These calculated values have been blurred a little, so none is exact.

The approximate HSE result for the binding energy (positive if they attract) (between neutral defects) of the Si–Si complex (Si_Ga–Si_Ga) in zinc blende GaAs (F-43m, cubic) is about -0.36 eV.
Turning to F on O's site next to a vacancy of O in MgO (Fm-3m), the approximate HSE binding energy (positive if they attract) (between neutral defects) amounts to 0.5 eV.
Checked the approximate HSE binding energy (positive if they attract) (between neutral defects) for the P–P complex (P_N–P_N) in alpha-GaN and got -0.10 eV.
Here the binding energy (positive if they attract) (between neutral defects) for the Al–F complex (Al_Ge–F_O) in rutile GeO2 is given by approximate HSE as 4.2 eV.
Note on the Hf–vacancy complex (Hf_In–V_Ga) in indium gallium zinc oxide (InGaZnO4) (P2/m, monoclinic, alloy in an ordered configuration) (remark: Hf_In–v_Ga can rearrange into a lower defect; the host may rearrange around v_Ga(0); v_Ga can rearrange into a lower defect): binding energy (positive if they attract) (between neutral defects) with approximate HSE is 0.84 eV.
The value we adopt for the approximate HSE binding energy (positive if they attract) (between neutral defects) of the B–S complex (B_Si–S_Si) in Si-I is 0.9 eV.
